Approximate values from a learned model for real and hypothetical materials (not first-principles results):

orthorhombic CaF$_4$Zn (Cmc2$_1$) by ML-DFT (r2SCAN) => hydrostatic pressure coefficient of the energy gap 23 meV/GPa
monoclinic Cs$_4$KS$_5$ (Cm), neutral S vacancy, at the S-rich extreme by ML-r2SCAN+rVV10 => formation energy before relaxation 1.1 eV